Machine-learning estimates, not calculations

Compound & Theory & Remark & Result \\
\hline
Zr3Si (100) [P42/n] deposited on TbMg (110) [Pm-3m] & ML-r2SCAN+rVV10 & - & work of interfacial separation 2.2 J/m² \\
Pt (111) [Fm-3m] deposited on PdF4 (100) [Fdd2] & ML-r2SCAN+rVV10 & this method failed a lab check: work of separation & work of interfacial separation 2.1 J/m² \\
K2PtCl6 (100) [Fm-3m] deposited on KAlF4 (001) [P4/mbm] & ML-r2SCAN+rVV10 & - & work of interfacial separation 0.2 J/m² \\
Pm-3n V3Sb(110) on Cmcm ScGe(001) & ML-r2SCAN+rVV10 & - & work of interfacial separation 3.6 J/m² \\
Co2Al9 (001) [P21/c] deposited on RuAl (100) [Pm-3m] & ML-r2SCAN+rVV10 & - & work of interfacial separation 6.6 J/m² \\
LaRh (010) [Cmcm] deposited on PbTe (100) [Fm-3m] & ML-r2SCAN+rVV10 & this method failed a lab check: work of separation & work of interfacial separation 1.3 J/m² \\
AuSn (0001) [P63/mmc] deposited on MgB4 (100) [Pnma] & ML-r2SCAN+rVV10 & this method failed a lab check: work of separation & work of interfacial separation 1.8 J/m² \\
Ni3Sn4 (100) [C2/m] deposited on AgGaS2 (101) [I-42d] & ML-r2SCAN+rVV10 & this method failed a lab check: work of separation & work of interfacial separation 1.7 J/m² \\
P4/nmm HfSiS(001) on Im-3m Li(110) & ML-r2SCAN+rVV10 & - & work of interfacial separation 1.2 J/m² \\
V2AlC (0001) [P63/mmc] deposited on Sb2Te3 (0001) [R-3m] & ML-r2SCAN+rVV10 & this method failed a lab check: work of separation & work of interfacial separation 2.1 J/m² \\
ZrO2 (110) [Pca21] deposited on AlSb (110) [F-43m] & ML-r2SCAN+rVV10 & - & work of interfacial separation 1 J/m² \\
PaAs2 (001) [P4/nmm] deposited on CaSnO3 (010) [Pnma] & ML-r2SCAN+rVV10 & this method failed a lab check: work of separation & work of interfacial separation 2.2 J/m² \\
CuAu (101) on PdSi (111) & ML-r2SCAN+rVV10 & this method has passed no lab check, and failed one on pairs that react & work of separation (WoS) 2.2 J/m² \\
Sc2C (0001) [P-3m1] deposited on CoAl2O4 (111) [Fd-3m] & ML-r2SCAN+rVV10 & this method failed a lab check: work of separation & work of interfacial separation 2.7 J/m² \\
TiAl (110) [P4/mmm] deposited on LaMg2 (100) [Fd-3m] & ML-r2SCAN+rVV10 & - & work of interfacial separation 2 J/m² \\
Cs (100) [Im-3m] deposited on IrO2 (110) [P42/mnm] & ML-r2SCAN+rVV10 & - & work of interfacial separation 1.9 J/m² \\